Estimates, from a fitted model

For each compound: ML-estimated band gap [electron-volts]; ML-estimated formation enthalpy [eV/atom]; ML-estimated thermal conductivity [W/(m K)]; ML-estimated Young modulus [GPa]; ML-estimated characteristic Debye temperature [K]
Li2BeC2O6 7.0, -2.1, 2.76, 80, 556
SmBiP2WO11 3.4, -2.5, 1.62, 112, 355
Ca0.1Cd0.9F2 6.9, -2.6, 2.24, 82, 324
Cs2HfBr6 4.2, -2.0, 0.54, 17.6, 122
Ti0.4Sn0.6O2 3.4, -2.5, 15.6, 273, 623
Ba3Nd2(PS4)4 3.4, -1.4, 0.93, 44.3, 245
GeMn7S5I (F-43m, No. 216) 2.0, -0.77, 1.62, 65, 275
Fe1.82Si2.18 0.33, -0.35, 9.0, 299, 672